compound, space group, theory, frequency of the highest longitudinal optical (LO) mode at the Γ point [cm^-1]
HSbSe₃, #11, ML-r²SCAN+rVV10, 1905
LaY2BWO9, R-3m, ML-DFT-r2SCAN, 1180
SWTeO5F2, P-1, ML-DFT-r2SCAN, 1206
Cu₄FeGe₂Se₇, #5, ML-DFT-r2SCAN, 269
TeSeO₄, #9, ML-DFT-r2SCAN, 864
Li₃AgBi₈Br₂₈, #62, ML-r²SCAN+rVV10, 315
LiCu₂AsSe₄, #121, ML-DFT-r2SCAN, 339
CuCd₃InS₅, #5, ML-DFT-r2SCAN, 328
MnRu(CO₃)₂, #2, ML-r²SCAN+U, 1547
Dy(OH)2F, P-1, ML-r²SCAN+rVV10, 3778
C₉H₄Cl₆O₄, #4, ML-DFT-r2SCAN, 3147
Mg4CdSe5, P3m1, ML-DFT-r2SCAN, 340
AuCuIn2S4, I-4, ML-DFT-r2SCAN, 329
ordered Mg₀.₅Zn₀.₅Se, #26, ML-r²SCAN+rVV10, 337
Ta2FePtSi2, I-42d, ML-DFT-r2SCAN, 414
K₃TlC₂S₄, #38, ML-r²SCAN+rVV10, 1328
Y₂Co(WO₄)₂(TeO₃)₂, #2, ML-r²SCAN+U, 946
Cs₂H₂As₂O₇, #12, ML-DFT-r2SCAN, 3050
BaCaF₅, #19, ML-r²SCAN+U, 454
Ba₂Ti₄O₉F₂, #164, ML-DFT-r2SCAN, 868
(NH4)2SiF6, I4/m, ML-DFT-r2SCAN, 3476
ZnIn₂TiO₆, #146, ML-DFT-r2SCAN, 707
Sr₂Y₂Te₅, #164, ML-r²SCAN+rVV10, 205
Li4ZnCd2Sn2P6, C2, ML-DFT-r2SCAN, 406
K2CdNiF6, Fm-3m, ML-r²SCAN+U, 549
Ac4FeGa3O12, R-3c, ML-r²SCAN+U, 684
Li₂Ge(IO₃)₆, #17, ML-DFT-r2SCAN, 861
Sr₃Cd₂I₈, #141, ML-r²SCAN+rVV10, 159
Mg₂GaBSe₄, #82, ML-DFT-r2SCAN, 571
ZnBiF₆, #2, ML-r²SCAN+U, 533
LaY(CO₃)₂, #15, ML-DFT-r2SCAN, 1614
ScSbSe₂O₂, #1, ML-r²SCAN+rVV10, 721